At the ML-r2SCAN with HSE06 band edges level, the interface between LaOs₂ and N-terminated diamond(100) (remark: this method failed a lab check) shows an n-type SBH of 3.4 eV.
According to ML-r2SCAN with HSE06 band edges, the interface between TiS and AlGaSb₂(001) (remark: this method failed a lab check) has an n-type SBH of 0.7 eV.
At the ML-r2SCAN with HSE06 band edges level, the interface between V₃Ge and AlGaSb₂(110) (remark: this method failed a lab check) shows an n-type SBH of 0.4 eV.
At the ML-r2SCAN with HSE06 band edges level, the interface between GdB₆ and GaSb(100) (remark: this method failed a lab check; 4f levels left out) shows an n-type SBH of 0.3 eV.
At the ML-r2SCAN with HSE06 band edges level, the interface between Y₅Sn₃ and ZnSe(110) (remark: this method failed a lab check) shows an n-type SBH of 0.4 eV.
At the ML-r2SCAN with HSE06 band edges level, Nb3Au2 on GaAs(110) (remark: this method failed a lab check) shows an n-type SBH of 0.6 eV.
According to ML-r2SCAN with HSE06 band edges, the interface between ScB₁₂ and GaN(000-1) (remark: this method failed a lab check) has an n-type SBH of 0.0 eV.
At the ML-r2SCAN with HSE06 band edges level, Sn on AlGaN2(10-10) (remark: this method failed a lab check) shows an n-type SBH of 1.8 eV.
At the ML-r2SCAN with HSE06 band edges level, the interface between Ta and GaN(0001) (remark: this method failed a lab check) shows an n-type SBH of 0.6 eV.
According to ML-r2SCAN with HSE06 band edges, Ti2N on AlAs(110) (remark: this method failed a lab check) has an n-type SBH of 0.8 eV.
At the ML-r2SCAN with HSE06 band edges level, the interface between IrSn and AlN(10-10) (remark: this method failed a lab check) shows an n-type SBH of 3.1 eV.
According to ML-r2SCAN with HSE06 band edges, the interface between RhBi₂ and AlGaN₂(000-1) (remark: this method failed a lab check) has an n-type SBH of 2.9 eV.
According to ML-r2SCAN with HSE06 band edges, the interface between RhPb₂ and Si(110), with Ga segregation (remark: this method failed a lab check) has an n-type SBH of 0.6 eV.
At the ML-r2SCAN with HSE06 band edges level, the interface between MnSi and β-Ga₂O₃(100) (remark: this method failed a lab check) shows an n-type SBH of 0.2 eV.
According to ML-r2SCAN with HSE06 band edges, Pd2Ga on InP(001) (remark: this method failed a lab check) has an n-type SBH of 0.4 eV.
According to ML-r2SCAN with HSE06 band edges, the interface between Pt₃Si and GaAs(110) (remark: this method failed a lab check) has an n-type SBH of 0.7 eV.